At the ML-DFT-r2SCAN level, trigonal Be15ZnO16 [P3m1, No. 156] shows a density of 3.3 g/cm³.

At the ML-r2SCAN+rVV10 level, orthorhombic SrSe2 [Pnma, No. 62] shows a density of 5.0 g/cm³.